Surrogate-model predictions for real and hypothetical materials:

ML-r2SCAN+rVV10 run on Sn₆H₁₃N₃O₂S (space group P1̄) finished: electron effective mass m* = 0.7 m0
ML-r2SCAN+rVV10 run on BiMnCs (space group P4/nmm) finished: electron effective mass m* = 0.4 m0
ML-r2SCAN+rVV10 run on H12C15Br2O3 (space group P3) finished: electron effective mass m* = 7 m0
ML-DFT-r2SCAN run on Be₆Ge₂SiO₁₂ (space group P1̄) finished: electron effective mass m* = 0.5 m0
ML-DFT-r2SCAN run on Ga2Ge2O7 (space group P21/c) finished: electron effective mass m* = 0.3 m0
ML-DFT-r2SCAN run on GaNa₃Rb₂S₄ (space group Ibam) finished: electron effective mass m* = 0.3 m0
ML-HSE06 with spin-orbit coupling where it matters, over all directions run on C₁₇H₁₈N₄S (space group P1̄), carriers: electrons finished: electron effective mass m* = 6 m0
ML-r2SCAN+rVV10 run on K2RbSm3Cd3Te9 (space group P-1) finished: electron effective mass m* = 0.6 m0
ML-HSE06 with spin-orbit coupling where it matters, over all directions run on W2MoSe6 (space group P63/mcm), carriers: electrons finished: electron effective mass m* = 0.7 m0
ML-DFT-r2SCAN run on TiCu₂F₈ (space group C2/m) finished: electron effective mass m* = 12 m0
ML-r2SCAN+rVV10 run on C9H10BrNO (space group Cc) finished: electron effective mass m* = 5 m0
ML-r2SCAN+rVV10 run on C₆H₁₆Cu₂Br₂F₁₂ (space group Amm2) finished: electron effective mass m* = 5 m0
ML-DFT-r2SCAN run on LiCuMgF6 (space group P-1) finished: electron effective mass m* = 13 m0
ML-DFT-r2SCAN run on MgCeSr₂S₅ (space group Cmc2₁) finished: electron effective mass m* = 41 m0
ML-DFT-r2SCAN run on Cd₃Mg₂CaO₆ (space group C2) finished: electron effective mass m* = 0.3 m0
ML-DFT-r2SCAN run on Te₂Mg₃SnP₄ (space group Cm) finished: electron effective mass m* = 0.3 m0
ML-DFT-r2SCAN run on C₁₀H₆F₂N₄ (space group P1̄) finished: electron effective mass m* = 5 m0
ML-r2SCAN+rVV10 run on RuGaCl₆ (space group C2) finished: electron effective mass m* = 13 m0
ML-r2SCAN+rVV10 run on C₂Cl₂O₄Pb (space group P2₁2₁2₁) finished: electron effective mass m* = 6 m0
ML-r2SCAN+rVV10 run on C₁₀H₁₆B₂Cl₆As₂ (space group Cm) finished: electron effective mass m* = 3 m0
ML-DFT-r2SCAN run on KLi(NO3)2 (space group C2/m) finished: electron effective mass m* = 5 m0
ML-HSE06 with spin-orbit coupling where it matters, over all directions run on MgGaGeF (space group R3) finished: electron effective mass m* = 0.3 m0
ML-r2SCAN+rVV10 run on Ge₁₄H₁₂Br₂O₂ (space group P1̄) finished: electron effective mass m* = 0.5 m0
ML-DFT-r2SCAN run on KCs₂AsO₄ (space group P2₁/m) finished: electron effective mass m* = 0.4 m0